{"formula": "ZnO(101̄0)/Er₃Si₅ interface", "xc": "ML-r²SCAN", "interface energy [J/m²]": -3.59}
{"formula": "amorphous Ti0.6Sr0.4O1.6 on monolayer WSe2", "xc": "ML-r2SCAN with hybrid band edges", "remark": "a learned potential made the glass; this method failed a lab check", "electron barrier [eV]": 1.83}
{"formula": "a-Mo₁₂Si₈₈ (mass density 2.424 g cm⁻³)", "xc": "ML-r²SCAN", "remark": "a learned potential made the glass", "static dielectric constant": 18.9}
{"formula": "Fe₇Ga", "sg": "I4/mmm, No. 139", "case": "Ga_Fe–Fe_Ga double antisite, charge: 0", "xc": "ML-r²SCAN", "energy to exchange two nearby atoms [eV]": -0.02}
{"formula": "AgMo₂NSc", "sg": "P4/mmm, No. 123", "xc": "ML-r²SCAN", "plasma frequency [eV]": 4.10}
{"formula": "TlSnF7", "sg": "P21/c", "xc": "ML-r²SCAN", "electronic permittivity": 2.64}
{"formula": "In₂AsP(001)/InBi interface", "xc": "ML-r²SCAN", "interface energy [J/m²]": 0.41}
{"formula": "a-Ta₀.₆Si₀.₃₆Ti₀.₀₄OxNy (N/(N+O) = 0.27)", "xc": "ML-r²SCAN", "remark": "a learned potential made the glass", "estimated gap with tail states [eV]": 2.47}